About these data: all values are estimated by a machine-learned model of the named method and are neither calculated nor measured. Some random noise has been added.

As for interstitial Ni paired with the vanadium interstitial at nearest-neighbour distance in bixbyite Sc2O3, the binding energy (cost of moving the two defects far apart, all species neutral) with ML-HSE06 comes out at 0.9 eV.
Note that the ML-HSE06 neutral complex binding energy for silicon with one Li atom in place of a host Si atom sitting right next to a single Co interstitial is 2.6 eV.
As for Ge substituting for Si at the interface of Si(111) with an overlayer of PdCu3 (remark: an idealized interface), the segregation energy with ML-r2SCAN comes out at about 0.2 eV.
ML-HSE06 puts the trapping energy (energy released when the neutral cluster binds one more neutral interstitial) for interstitial Ti trapped by a cluster of one B substituted next to a vacancy in silicon at 3.7 eV.
Within the ML-HSE06 approximation, the pairwise binding energy for substitutional Bi and Br at a site normally held by Si in adjacent positions in the Si lattice (remark: all defects neutral) takes the value about 1.1 eV.
With exchange and correlation described by ML-r2SCAN+rVV10, the relaxed interfacial work of separation for the TiAl(101)/HfO2(001) (tetragonal zirconia structure) stack with 2.6 Cr atoms per square nanometre between the layers (remark: this method failed a lab check: a work of adhesion's change between two substrates) is 1.54 J/m².
Our ML-HSE06 estimate of the neutral complex binding energy for an interstitial Mn atom and a substitutional P atom in adjacent positions in the germanium lattice is 1.0 eV.
With ML-HSE06, the neutral binding energy (referenced to the two isolated neutral defects, positive if pairing is favoured) for a pair of adjacent defects in SnO comprising Hf at a site normally held by Sn and Ta on the Sn sublattice is about -0.1 eV.
When the Rh(111)/Ga2O3(010) (β-gallia structure) junction incorporating 0.62 ML of C (remark: not checked against measurements) is treated with ML-r2SCAN, the work of separation is 1.52 J/m².
Checked the ML-r2SCAN interfacial dopant segregation energy for N substituting for Ge where amorphous Ga2O3 meets Ge(001) (remark: an idealized interface; a learned potential made the glass) and got -1.6 eV.
According to ML-HSE06, the pairwise binding energy for zircon, ZrSiO4 containing one Ru atom in place of a host Zr atom and interstitial Ta as nearest neighbours (remark: all defects neutral) equals 9.62 eV.
Estimated segregation energy (dopant energy at the best interface site minus that inside the semiconductor) for one Ta atom in an interstitial position at the amorphous Zn0.7Zr0.3O1.3/Si(001) interface (remark: an idealized interface; a learned potential made the glass) (ML-r2SCAN): -1.3 eV.
The segregation energy per dopant atom that ML-r2SCAN assigns to the amorphous Dy2O3/SiGe(001) heterointerface hosting Ni at an interstitial site (remark: an idealized interface; a learned potential made the glass) is about -0.4 eV.
Question: For a single O interstitial where TaIr3 meets Si(001) (remark: an idealized interface), what is the segregation energy in ML-r2SCAN? Answer: -0.5 eV.
Estimated work of adhesion (energy per area to part the interface into relaxed surfaces, leaving the impurity where the energy is lower) for LaB6(111) (calcium hexaboride structure) covered first with F at 7.8 atoms per nm² and then with Al(111) (remark: not checked against measurements) (ML-r2SCAN): about 0.6 J/m².
At the ML-r2SCAN level, the best-site segregation energy (interface minus semiconductor interior) for the F interstitial in the interfacial region of Nb2AlC/Ge(110) (remark: an idealized interface) is -1.1 eV.
Note on one Nb atom in place of a host Si atom directly beside In at a site normally held by Si in Si: defect binding energy (pair and separate parts all uncharged, positive means bound) with ML-HSE06 is 1.7 eV.
